Machine-learning estimates, not calculations

With estimated r2SCAN+rVV10, we obtain for P21/c Sr2B2O5(001) on I41/a CaWO4(001) a work of separation (WoS) of 0.8 J/m2.

Calculations on a TbHg(110)/NiB(010) junction with estimated r2SCAN+rVV10 yield a work of separation (WoS) of 2.8 J/m2.

With estimated r2SCAN+rVV10, we obtain for a Sb₂Te(0001)/ThSe₂(001) junction (remark: this method failed a lab check: work of separation) a work of separation (WoS) of 0.7 J/m2.

Calculations on a SiC(110) (F-43m)/InNbO₄(110) junction with estimated r2SCAN+rVV10 yield a work of separation (WoS) of 2.3 J/m2.

With estimated r2SCAN+rVV10, we obtain for a HfB₂(11-20)/GeS(001) junction (remark: this method failed a lab check: work of separation) a work of separation (WoS) of 1.6 J/m2.

Calculations on a HfRu(100)/TbHg(100) junction with estimated r2SCAN+rVV10 yield a work of separation (WoS) of 3.7 J/m2.

With estimated r2SCAN+rVV10, we obtain for a TmAu(100)/TiB(101) junction a work of separation (WoS) of 3.6 J/m2.

With estimated r2SCAN+rVV10, we obtain for a GaS(0001)/Ge₄As₂Te₇(0001) junction a work of separation (WoS) of 0.2 J/m2.

Calculations on a hexagonal Co(10-10)/Co₂B(101) junction with estimated r2SCAN+rVV10 yield a work of separation (WoS) of 4.2 J/m2.

Calculations on the CoAl(110)/Ti-terminated TiB₂(0001) interface with estimated r2SCAN+rVV10 (remark: this method has passed no lab check, and failed one on pairs that react) yield an interfacial cleavage energy of 4.9 J/m2.

Calculations on Fm-3m ThSe(100) on Pnnm NiSb2(101) with estimated r2SCAN+rVV10 yield a work of separation (WoS) of 1.5 J/m2.

With estimated r2SCAN+rVV10, we obtain for Pm-3n Mo3Ge(100) on Immm V3B4(001) a work of separation (WoS) of 5.2 J/m2.

Calculations on a ScSe(100)/Ni₃N(0001) junction with estimated r2SCAN+rVV10 yield a work of separation (WoS) of 2.7 J/m2.

Calculations on an YbIn(111)/Nb₄AlC₃(0001) junction with estimated r2SCAN+rVV10 yield a work of separation (WoS) of 2.8 J/m2.

Calculations on a FePt(001)/cubic TaN(100) junction with estimated r2SCAN+rVV10 yield a work of separation (WoS) of 3.4 J/m2.

With estimated r2SCAN+rVV10, we obtain for the CuAu(101)/RuO₂(100) interface (remark: this method has passed no lab check, and failed one on pairs that react) an interfacial cleavage energy of 1.4 J/m2.